Ca-terminated orthorhombic perovskite-structured CaTiO₃(010) covered by Ir(111) by ML-r²SCAN+rVV10 with HSE06 band edges => n-SBH 1.5 eV
Sn(100) on SrSnO3(001) (orthorhombic perovskite structure) by ML-r²SCAN+rVV10 with HSE06 band edges => n-SBH 0.2 eV
Zr-terminated orthorhombic perovskite-structured SrZrO₃(010) covered by In(101) by ML-r²SCAN+rVV10 with HSE06 band edges => n-SBH 1.6 eV
scheelite-structured PbWO₄(101) covered by Ga(010) by ML-r²SCAN+rVV10 with HSE06 band edges => n-SBH 1.8 eV
wolframite-structured InTaO₄(010) covered by Pb(001) by ML-r²SCAN+rVV10 with HSE06 band edges => n-SBH 1.9 eV
Al-terminated γ-LiAlO2-structured LiAlO₂(101) covered by Pd(001) by ML-r²SCAN+rVV10 with HSE06 band edges => n-SBH 3.7 eV
wolframite-structured InTaO₄(1̄11) covered by TiN(001) by ML-r²SCAN+rVV10 with HSE06 band edges => n-SBH 1.5 eV
lithiophosphate-structured Li₃PO₄(110) covered by Ta(110) by ML-r²SCAN+rVV10 with HSE06 band edges => n-SBH 3.6 eV
Zn(0001) on Sc2Si2O7(111) (thortveitite structure) by ML-r²SCAN+rVV10 with HSE06 band edges => n-SBH 2.0 eV
SiC(112̄0) (4H type) covered by Ir(001) by ML-r²SCAN+rVV10 with HSE06 band edges => n-SBH 1.8 eV
SiO₂(0001) (quartz type) covered by Co(0001) by ML-r²SCAN+rVV10 with HSE06 band edges => n-SBH 2.9 eV
γ-LiAlO2-structured LiAlO₂(100) covered by Pb(001) by ML-r²SCAN+rVV10 with HSE06 band edges => n-SBH 2.4 eV
Tl(0001) on MgSiN2(010) (β-NaFeO2 structure) by ML-r²SCAN+rVV10 with HSE06 band edges => n-SBH 2.8 eV
ZrO₂(1̄11) (baddeleyite type) covered by Cu(111) by ML-r²SCAN+rVV10 with HSE06 band edges => n-SBH 1.5 eV
matlockite-structured LaOCl(001) covered by Cu₃Au(111) by ML-r²SCAN+rVV10 with HSE06 band edges => n-SBH 2.0 eV
lithiophosphate-structured Li₃PO₄(010) covered by Al(111) by ML-r²SCAN+rVV10 with HSE06 band edges => n-SBH 3.5 eV
V(110) on AlF3(10−10) (rhombohedral trifluoride structure) by ML-r²SCAN+rVV10 with HSE06 band edges => n-SBH 3.5 eV
lithium niobate-structured LiTaO₃(101̄0) covered by Ag(111) by ML-r²SCAN+rVV10 with HSE06 band edges => n-SBH 1.5 eV
rock salt-structured BaO(001) covered by Fe(110) by ML-r²SCAN+rVV10 with HSE06 band edges => n-SBH 0.7 eV
scheelite-structured CaMoO₄(001) covered by Zr(0001) by ML-r²SCAN+rVV10 with HSE06 band edges => n-SBH 0.5 eV
CuAu(101) on SiO2(110) (rutile structure) by ML-r²SCAN+rVV10 with HSE06 band edges => n-SBH 3.5 eV
ZrO₂(1̄11) (baddeleyite type) covered by Pt₃Sn(111) by ML-r²SCAN+rVV10 with HSE06 band edges => n-SBH 2.0 eV
zircon-structured YVO₄(100) covered by CuZn(110) by ML-r²SCAN+rVV10 with HSE06 band edges => n-SBH 0.4 eV
TiO2-terminated cubic perovskite-structured SrTiO₃(001) covered by Ir(001) by ML-r²SCAN+rVV10 with HSE06 band edges => n-SBH 0.7 eV
fluorite-structured CdF₂(111) covered by CuZn(110) by ML-r²SCAN+rVV10 with HSE06 band edges => n-SBH 0.4 eV
rock salt-structured NaCl(001) covered by Bi(0001) by ML-r²SCAN+rVV10 with HSE06 band edges => n-SBH 3.2 eV
Ag(001) on Nb2O5(111) (B-type pentoxide structure) by ML-r²SCAN+rVV10 with HSE06 band edges => n-SBH 0.5 eV
BN(0001) (layered boron nitride type) covered by Pt(001) by ML-r²SCAN+rVV10 with HSE06 band edges => n-SBH 4.1 eV
B-type pentoxide-structured Ta₂O₅(100) covered by Pd(001) by ML-r²SCAN+rVV10 with HSE06 band edges => n-SBH 1.1 eV
spinel-structured MgAl₂O₄(001) covered by Rh(001) by ML-r²SCAN+rVV10 with HSE06 band edges => n-SBH 3.6 eV
Pt(001) on YAlO3(001) (orthorhombic perovskite structure) by ML-r²SCAN+rVV10 with HSE06 band edges => n-SBH 4.2 eV
RuAl(110) on PbO(001) (litharge structure) by ML-r²SCAN+rVV10 with HSE06 band edges => n-SBH 0.7 eV